README: all listed values are machine-learned estimates of what the stated method would give and should not be cited as calculations or measurements. Some random noise has been added.

In the estimated DFT-r2SCAN description of the Ni_i defect at the junction of TaCr₂ and Si (111) (remark: an idealized interface), the minimum segregation energy (interface minus semiconductor interior, at the most favourable site) is about -1.4 eV.
Within the estimated DFT-r2SCAN approximation, the segregation energy (final minus initial energy as the dopant leaves the semiconductor interior for the best interface site) for the NiP₃/Si (110) interface with one C atom in place of a host Si atom (remark: an idealized interface) takes the value 0.4 eV.
The segregation energy (final minus initial energy as the dopant leaves the semiconductor interior for the best interface site) that estimated DFT-r2SCAN assigns to P substituting for Si at an interface site in the K (bcc)/Si (100) stack (remark: an idealized interface) is -1.2 eV.
Applied to the YGa₆/SiGe (110) interface with one O atom in an interstitial position (remark: an idealized interface), estimated DFT-r2SCAN gives the segregation energy (negative when the best interface site is more stable than a site inside the semiconductor) as -1.6 eV.
Within estimated DFT-r2SCAN, the segregation energy per dopant atom for substitutional Al at the plane of contact between YAs and Si (100) (remark: an idealized interface) comes to -1.5 eV.
Checked the estimated DFT-r2SCAN segregation energy (energy change on moving the dopant from inside the semiconductor to its most stable interface site) for one Ru atom in an interstitial position located at the Ge (111)/Gd₅Si₃ (relaxed from COD 1533596) boundary (remark: an idealized interface) and got -4.1 eV.
In this work, the interfacial segregation energy (energy at the preferred interface site, taking the semiconductor interior as zero) for an extra Li atom between lattice sites where ScNiSi (relaxed from COD 1523283) meets Si (111) (remark: an idealized interface) at the estimated DFT-r2SCAN level is 0.11 eV.
The interfacial dopant segregation energy obtained with estimated DFT-r2SCAN for C at an interstitial site at the interface of SiGe (100) with an overlayer of VP₄ (remark: an idealized interface) is about -2.5 eV.
The best-site segregation energy (interface minus semiconductor interior) that estimated DFT-r2SCAN assigns to interstitial Cu located at the Si (110)/HfGe boundary (remark: an idealized interface) is -1.79 eV.
For a system consisting of the C interstitial at an interface site in the Na/Ge (110) stack (remark: an idealized interface), the estimated DFT-r2SCAN interface segregation energy (referenced to the dopant inside the semiconductor, negative if the best interface site attracts it) is about -1.7 eV.
Going by estimated DFT-r2SCAN, the solute segregation energy (energy with the dopant at its preferred interface site less that with it in the semiconductor) for the LaRh₂ (relaxed from COD 1539384)/Ge (110) interface with the Na_i defect (remark: an idealized interface) should be -1.5 eV.
The value we adopt for the estimated DFT-r2SCAN segregation energy (final minus initial energy as the dopant leaves the semiconductor interior for the best interface site) of substitutional In on the Si site at an interface site in the CuAl/SiGe (110) stack (remark: an idealized interface) is -1.7 eV.
Evaluating the segregation energy (negative when the best interface site is more stable than a site inside the semiconductor) for one Ga atom in place of a host Si atom at the La/Si (100) interface (remark: an idealized interface) with estimated DFT-r2SCAN gives about -1.2 eV.
According to estimated DFT-r2SCAN, the best-site segregation energy (interface minus semiconductor interior) for the Mo₃Ge/Si (110) interface with one Cu atom in an interstitial position (remark: an idealized interface) equals -1.8 eV.
The estimated DFT-r2SCAN data give the energy of segregation (dopant at the optimal interface site minus dopant in the semiconductor) for an interstitial B atom at the junction of BaSi and Ge (111) (remark: an idealized interface) as -1.70 eV.
In the estimated DFT-r2SCAN description of the Li_i defect where a-Nb₂O₅ meets Si (100) (remark: an idealized interface; a learned potential made the glass), the best-site segregation energy is about -1.91 eV.
